ML estimates for known or invented materials.

Li2CO3(001)–Cu(001) interface
functional: ML-r²SCAN+rVV10 with HSE06 band edges
n-type SBH: 3.7 eV

interface of Al0.6875Ga0.3125P0.625Sb0.375 with Ge, coherently strained to (001)-oriented GaAs
functional: ML-HSE06 + spin-orbit coupling
remark: this method failed a lab check
ΔEv (Al0.6875Ga0.3125P0.625Sb0.375 relative to Ge): -0.6 eV

Sr2BeN2 (I4/mmm), Sr-on-Be antisite defect (Sr_Be)
functional: ML-r²SCAN with HSE06 band edges
remark: further charges may be stable
charge-state transition level (+1/0) referenced to the VBM: 0.4 eV

Nd2SiO5 (C2/c), Si-on-O antisite defect (Si_O)
functional: ML-r²SCAN with HSE06 band edges
remark: further charges may be stable; 4f levels left out
charge-state transition level (0/−1) referenced to the VBM: 4.2 eV

ThVO4 (I4_1/amd), (100) face
functional: ML-DFT-r2SCAN
surface energy γ: 0.7 J/m2

CrAg15Cl4F14 (P4/m)
functional: ML-DFT-HSE06
estimated band gap: 1.8 eV

Fe3Ni2 (R-3m)
functional: ML-r²SCAN, quasi-harmonic to first order
r2SCAN-calculated average linear thermal expansivity at T = 300 K: 12 ppm/K

SrO(110)–CuZn(110) interface
functional: ML-r²SCAN+rVV10
remark: this method failed a lab check
ideal work of separation (W_sep): 1.4 J/m2

BaSrHf2O6 (P4/mmm), (110) face
functional: ML-DFT-r2SCAN
surface energy γ: 1.4 J/m2

VZn3 in contact with ZnO(000-1)
functional: ML-r²SCAN with HSE06 band edges
remark: this method failed a lab check
n-type SBH: 0.2 eV

V3Bi on amorphous Al2O3 with 7 O/nm² between them
functional: ML-DFT-r2SCAN
remark: a learned potential made the glass
unrelaxed W_sep: 1.6 J/m2

crystalline NiN gate on amorphous Al2O3
functional: ML-DFT-r2SCAN
remark: a learned potential made the glass
unrelaxed W_sep: 1.2 J/m2